Estimates for ideal, clean interfaces

Q: What does estimated r2SCAN+rVV10 give for SnF4 (001) covered by Co2FeAl (111) (remark: this method failed a lab check: work of separation)?
A: The separation work is 1.17 J m-2.

Task: estimate the estimated r2SCAN+rVV10 result for PtS (110) covered by TiSi2 (010) [Cmcm] (remark: this method failed a lab check: work of separation).
Answer: separation work 2.9 J m-2

Q: What does estimated r2SCAN+rVV10 give for P4/nmm PbBrF(001) on I41/amd BaCu2O2(001)?
A: The separation work is 0.48 J m-2.

Task: estimate the estimated r2SCAN+rVV10 result for Pm-3m NbIr3(100) on I4/mmm MoSi2(110).
Answer: separation work 5.27 J m-2

Task: estimate the estimated r2SCAN+rVV10 result for Ni3Sn4 (100) covered by NdMg2 (111).
Answer: separation work 2.87 J m-2

Task: estimate the estimated r2SCAN+rVV10 result for Pm-3m SrHg(100) on P-4m2 InGaAs2(100) [zincblende (110)] (remark: this method failed a lab check: work of separation).
Answer: separation work 1.52 J m-2

Q: What does estimated r2SCAN+rVV10 give for Ti3Ge (110) covered by Nb3Pt (110)?
A: The separation work is 3.92 J m-2.

Q: What does estimated r2SCAN+rVV10 give for Sn(100) on LaGaO3(100) (orthorhombic perovskite structure) (remark: this method failed a lab check: a work of adhesion's change between two substrates)?
A: The ideal work of separation (W_sep) is 0.8 J m-2.

Q: What does estimated r2SCAN+rVV10 give for Nb3B2 (100) covered by SrPd5 (10-10)?
A: The separation work is 4.65 J m-2.

Q: What does estimated r2SCAN+rVV10 give for hexagonal GaN (10-10) covered by KHgF3 (100)?
A: The separation work is 2.43 J m-2.

Task: estimate the estimated r2SCAN+rVV10 result for Bi2TeO6 (010) covered by Cu (100) (remark: this method failed a lab check: work of separation).
Answer: separation work 1.6 J m-2

Task: estimate the estimated r2SCAN+rVV10 result for Rh2P (110) covered by Mo2N (001).
Answer: separation work 3.04 J m-2

Q: What does estimated r2SCAN+rVV10 give for BeF2 (10-10) covered by Hf2S (0001) (remark: this method failed a lab check: work of separation)?
A: The separation work is 1.3 J m-2.

Q: What does estimated r2SCAN+rVV10 give for Zr5Al3C (10-10) covered by Cr5B3 (001)?
A: The separation work is 4.65 J m-2.

Task: estimate the estimated r2SCAN+rVV10 result for C2/c CaAl4O7(110) on Pnma BaCu2Se2(001).
Answer: separation work 1.4 J m-2

Task: estimate the estimated r2SCAN+rVV10 result for P42/mnm TaO2(100) on Pm-3m Pd3Sn(110).
Answer: separation work 1.49 J m-2

Task: estimate the estimated r2SCAN+rVV10 result for PtSb (10-11) covered by Bi (01-15).
Answer: separation work 1.25 J m-2

Task: estimate the estimated r2SCAN+rVV10 result for Bi2Ir2O7 (111) covered by TiAl (101).
Answer: separation work 4.25 J m-2

Q: What does estimated r2SCAN+rVV10 give for TaB (010) covered by TiAlN2 (001) [rock salt (100)]?
A: The separation work is 3.48 J m-2.

Task: estimate the estimated r2SCAN+rVV10 result for AlSb (111)B covered by TiRu (111) (remark: this method failed a lab check: work of separation).
Answer: separation work 3.83 J m-2

Task: estimate the estimated r2SCAN+rVV10 result for Nb3Si2 (100) covered by TiC (100).
Answer: separation work 3.16 J m-2

Q: What does estimated r2SCAN+rVV10 give for InTe (110) covered by Pd (111)?
A: The separation work is 2.27 J m-2.

Task: estimate the estimated r2SCAN+rVV10 result for TmTl (110) covered by YbIn (111).
Answer: separation work 1.79 J m-2

Q: What does estimated r2SCAN+rVV10 give for LiH (100) covered by MgSe2 (100)?
A: The separation work is 0.38 J m-2.